Predictions of a model fitted to DFT for possibly hypothetical materials (not calculations):

an a-YLaO3/Si gate stack was studied in ML-r2SCAN with hybrid band edges (remark: a learned potential made the glass; this method failed a lab check), where its electron barrier equals 1.73 eV.